{"formula": "Na3(BO3)2", "sg": "P-1", "xc": "ML-r²SCAN+rVV10", "effective mass of a hole (m*h) [m0]": 11.5}
{"formula": "KAl3SnBiSb3", "sg": "P3m1", "xc": "ML-r2SCAN", "effective mass of a hole (m*h) [m0]": 0.38}